Estimated by a model fitted to DFT

crystal, method, work of separation (WoS) [J m-2]
Pt₃Te₄(0001) [R3̄m]/MnAl(001) [P4/mmm] junction, ML-r2SCAN+rVV10, 1.8